Surrogate-model predictions

[ML-estimated r2SCAN+rVV10] orthorhombic Sb2S3(100)/cubic GaP(100) interface: work of separation = 0.47 J/m²